Properties predicted by machine learning for materials that may not exist (not calculations)

According to ML-r²SCAN+rVV10 with HSE06 band edges, a F<sub>S</sub> center in SrS (space group Fm-3m, No. 225) (remark: further charges may be stable) has an E(+/0) - E<sub>VBM</sub> of 3.38 eV.